In place of calculations or measurements, all entries below give a machine-learned model's estimate of what the named method would yield. Some random noise has been added.

Within surrogate r2SCAN, the impurity-modified work of separation for the Ag(111)/wolframite-type InTaO4(010) junction incorporating 4.7e14 N atoms per square centimetre (remark: not checked against measurements) comes to 0.24 J/m2.
Question: For Nb(110) on HfN(110) (rock salt structure) with 13.9 atoms of Cr per square nanometre between them (remark: not checked against measurements), what is the work of separation after relaxation in surrogate r2SCAN? Answer: 4.5 J/m2.
Surrogate r2SCAN+rVV10 predicts the separation energy per unit area (after relaxation, impurity kept on the side that minimizes the energy) for Tl(0001) on molybdenum disilicide-type MoSi2(101) with 4.2e14 N atoms per square centimetre where the two meet (remark: this method has passed no lab check, and failed one on pairs that react) to be 1.4 J/m2.
For reference, the surrogate r2SCAN+rVV10 relaxed adhesion energy (work per area to split the interface, minimized over which surface keeps the impurity) for Ru(0001) deposited over N impurities at 1.4e15 cm⁻² on Al2SiO5(001) (andalusite structure) (remark: this method failed a lab check: a work of adhesion's change between two substrates) is 1.0 J/m2.
